Formula; Space group; System; Functional; Remark; Result
Sc₃MgZn₈; P3m1, trigonal; -; ML-r²SCAN; -; formation energy per atom -0.34 eV/atom
Sr2Ag3Bi4F26; Ibam; -; ML-r²SCAN; -; ωp 0.58 eV
I-Cu₂WSe₄; -; -; ML-r2SCAN and r2SCAN+rVV10; -; total (electronic + ionic) dielectric constant 7.6
RbMgScBr₆; P3̄1c, trigonal; -; ML-r2SCAN+rVV10; -; predicted band gap 3.68 eV
RbNaTl2Te4; P4/mcc; -; ML-HSE06; -; predicted band gap 0.69 eV
PdSiSe₃; C2/m, monoclinic; at 300 kelvin; ML-r2SCAN+rVV10; -; isotopically pure κph 10.0 W/(m K)
Ag2Cd3Br8; R-3m; -; ML-HSE06; -; predicted band gap 3.12 eV
Zr₃Be₂ZnO₉; R3̄, rhombohedral; oxygen vacancy diffusion, ion charge: -2, path: the easiest; ML-HSE06 on a learned potential's paths; -; migration energy ΔEm 0.74 eV
Ge₀.₄₇Ba₀.₄₇Ga₀.₀₆O₁.₅ glass; -; -; ML-r2SCAN+rVV10; a learned potential made the glass; formation energy -2.46 eV/atom
KTlSiB₆SeS₃(100) slab; C2/m, monoclinic; from the bulk band edges; ML-r2SCAN+rVV10; -; ionization potential 4.12 eV
SrTiTeO₅(001) slab; C2/c, monoclinic; -; ML-r²SCAN; -; ionization potential 5.55 eV
ZrO₂ with a Sn₃Lu overlayer; -; -; ML-r²SCAN; "a learned potential made the glass; this method failed a lab check"; effective gate work function φm,eff 3.75 eV
Ti₅B₆; Cmmm, orthorhombic; -; ML-r2SCAN, quasi-harmonic to first order; -; mean linear thermal expansion coefficient at room temperature from r2SCAN 5.7 ppm/°C
Sr₂CaB₂N₄; P1̄, triclinic; -; ML-r²SCAN; -; bulk modulus 77 GPa
HfO₂ with a crystalline Tc₃W overlayer; -; -; ML-r²SCAN; a learned potential made the glass; work of adhesion Wad for rigid separation 2.43 J m-2
BaNb₄O₆(001) (P4/mmm) on top of HoAs(100) (Fm3̄m); -; -; ML-r2SCAN+rVV10; this method failed a lab check; W_sep 1.16 J m-2